Machine-learning estimates, not calculations

ML-predicted HSE06 run on wurtzite AlN, Li atom at an interstitial site beside a Sc_Al substitution finished: binding energy of the complex formed via Sc_Al(0) + Li_i(-1) → Sc_Al–Li_i(-1) = 0.85 eV
ML-HSE06 run on CdTe, Sb atom at an interstitial site in charge state +1, zinc-blende finished: kinetic barrier to long-range diffusion = 0.57 eV
ML-HSE06 run on 4H-SiC, boron at a silicon site next to beryllium on the carbon site finished: binding energy of the 0 complex = 1.93 eV
ML-predicted HSE06 run on bulk hexagonal BN, nearest-neighbor pair of germanium on the boron site and carbon on the nitrogen site finished: Fermi-level-dependent binding energy at the conduction band's bottom = -0.46 eV
ML-predicted r2SCAN run on SnO [P4/nmm], migration of interstitial Si, tetragonal, charge -2 finished: migration barrier = 0.98 eV
surrogate HSE06 run on rhombohedral LaAlO3, single Cu atom replacing La directly beside Li substituting for Al finished: binding energy for Cu_La(-2) + Li_Al(-2) → Cu_La–Li_Al(-4) = -0.31 eV
estimated HSE06 run on HfO2 [Pca21], complex of an extra H atom between lattice sites and a single Re atom replacing Hf at nearest-neighbour separation (remark: shallow levels aren't counted) finished: -4/-5 charge-state transition energy above the VBM = 5.69 eV
ML-predicted HSE06 run on wurtzite GaN [P63mc], F interstitial with the O interstitial as its nearest neighbour (remark: shallow levels aren't counted) finished: (-1/-3) level measured from the valence band maximum = 3.17 eV
ML-HSE06 run on α-quartz SiO2 [P3221], F on O's site next to S on O's site finished: fixed-charge binding energy for F_O(-1) + S_O(0) → F_O–S_O(-1) = 0.72 eV
ML-predicted HSE06 run on zinc-blende InP [F-43m], Se_P-Y_In complex finished: energy lowering upon pairing, Se_P(+1) + Y_In(0) → Se_P–Y_In(+1) = 0.08 eV
surrogate HSE06 run on monoclinic ZrO2, As_Zr substitutional defect in the first coordination shell of the O_i defect finished: defect-pair binding energy for As_Zr(+1) + O_i(-2) → As_Zr–O_i(-1) = 0.88 eV
ML-predicted HSE06 run on rutile GeO2, Li substituting for Ge next to an extra, interstitial Ni atom finished: energy released by the reaction Li_Ge(-1) + Ni_i(+2) → Li_Ge–Ni_i(+1) = 2.44 eV
estimated r2SCAN run on BAs, Mn(i) in charge state 0, zinc-blende finished: hopping barrier for long-range diffusion = 1.79 eV
ML-HSE06 run on anatase TiO2 [I41/amd], Mn-on-Ti substitution paired with the F-on-O substitution at nearest-neighbour distance (remark: shallow levels aren't counted) finished: position of the +2/+1 level above the VBM = 1.18 eV
surrogate HSE06 run on zinc-blende ZnTe, B_Zn substitutional defect next to Mg on the Zn sublattice finished: binding energy (attraction positive) for B_Zn(+1) + Mg_Zn(0) → B_Zn–Mg_Zn(+1) = 0.16 eV
estimated HSE06 run on sinoite (Si2N2O), nearest-neighbor pair of a vacancy on the silicon site and selenium in place of one oxygen atom (remark: shallow levels aren't counted) finished: thermodynamic -2/-3 level above the valence band = 5.19 eV
ML-estimated HSE06 run on bixbyite In2O3, Si_In-Ni_i pair finished: binding energy (attraction positive) for Si_In(+1) + Ni_i(+1) → Si_In–Ni_i(+2) = 0.21 eV
ML-predicted r2SCAN run on wurtzite BeO, Be-site Zr with an adjacent Be vacancy, q = 0 finished: rate-limiting migration barrier = 2.43 eV
estimated HSE06 run on tetragonal SrTiO3 [I4/mcm], K at a site normally held by Ti and the Si-on-Sr substitution side by side finished: Fermi-level-dependent binding energy at mid-gap = 1.07 eV
estimated r2SCAN run on Sc2O3, Mn_int in the +3 charge state, bixbyite finished: migration barrier = 1.37 eV
ML-predicted HSE06 run on β-Si3N4, Mg at a site normally held by Si directly beside Zr occupying one Si site (remark: shallow levels aren't counted) finished: 0/-1 thermodynamic level (from VBM) = 0.92 eV
surrogate r2SCAN run on La2O3, Cd in interstitial configuration with charge 0, hexagonal finished: long-range migration barrier = 0.82 eV
ML-r2SCAN run on HfSiO4 [I41/amd], Te(i) [0], zircon-type finished: migration barrier = 0.37 eV
estimated HSE06 run on wurtzite ZnO, niobium at a zinc site beside calcium at a zinc site (remark: shallow levels aren't counted) finished: transition level below conduction band (+3/+2) = 0.98 eV